Surrogate-model predictions

When the cubic ScAl3 (111)/cubic AcH2 (111) interface is calculated with ML-predicted r2SCAN+rVV10, the interface separation energy is 1.43 J m-2.